Estimates from a network trained on simulations for materials that may not exist.

| Crystal | Functional | Remark | Work of separation (WoS) [J/m2] |
|---|---|---|---|
| Ir(111) on Li2SiO3(100) (lithium metasilicate structure) | ML-r²SCAN+rVV10 | this method failed a lab check | 0.57 |